Rough figures, taken from calculations and perturbed at random

Formula; Space group; System; Functional; Remark; Result
monoclinic HfO2; P21/c; Lu on Hf's site next to interstitial F; approximate HSE06 hybrid DFT; "Lu_Hf–F_i(+1) can rearrange into a lower defect; the host may rearrange around Lu_Hf–F_i(+1); a lower state of Lu_Hf–F_i(+1) may be missing; Lu_Hf–F_i can rearrange into a lower defect; F_i(+1) can rearrange into a lower defect; F_i can rearrange into a lower defect"; pairing energy (Lu_{Hf}⁰ + Fᵢ⁺ -> (Lu_{Hf}–Fᵢ)⁺, positive if bound) 1.17 eV
4H-SiC; -; P–C defect pair (P_{Si}–C_{Si}); approximate HSE06 hybrid DFT; -; trap level E_t − E_v (+/-) 2.4 eV
hexagonal GaN; -; vacancy–P defect pair (V_{N}–P_{N}); approximate HSE06 hybrid DFT; -; pairing energy (P_{N}⁰ + V_{N}⁻ -> (P_{N}–V_{N})⁻, positive if bound) 0.99 eV
HfZrO4; Pc; Ta on Hf's site next to interstitial O, an ordered alloy; approximate HSE06 hybrid DFT; -; trap level E_t − E_v (+/-) 1.47 eV